Surrogate-model predictions

ML-predicted r2SCAN predicts that the 0 state of Zn on Si moving with a neighbouring V_Si in 4H-SiC has a migration barrier of 4.69 eV.